Machine-learning estimates for possibly hypothetical materials

TiH<sub>2</sub>(112) (I4/mmm) deposited on NiCl<sub>2</sub>(0001) (R-3m) / ML-r2SCAN+rVV10 (remark: this method failed a lab check) / interface separation energy 0.74 J/m^2
R-3m Ba3V2O8(01-12) on Fm-3m BaF2(110) / ML-r2SCAN+rVV10 with HSE06 band edges / valence band offset (Ba<sub>3</sub>V<sub>2</sub>O<sub>8</sub> relative to BaF<sub>2</sub>) 2.28 eV